According to ML-r2SCAN and r2SCAN+rVV10, CdSb4Te6S (#164) has a total (electronic + ionic) dielectric constant of 137. At the ML-DFT-r2SCAN level, the (100) face of Rb3Hf2F14 (#12) shows an ionization energy of 8.2 eV. According to ML-DFT-r2SCAN, the (110) face of Sr3Au8Ge3 (#58) has a CO adsorption energy (r2SCAN) of -0.6 eV. At the ML-r2SCAN+rVV10 with HSE06 band edges level, I on the Te site in MoTe2 (#194) (at the allowed chemical potentials that minimize its formation energy) (remark: further charges may be stable) shows a defect formation energy at mid-gap of 1.5 eV.